Estimated by a model fitted to DFT

We ran estimated r²SCAN+rVV10 on I-4 Zr3Te(100) on P4/mmm TiAl(110) and found that its work of separation is 2.74 J/m².
When Ccce AuSn4(001) on P63/mmc Cr2AlC(0001) is calculated with estimated r²SCAN+rVV10, the work of separation is 2.89 J/m².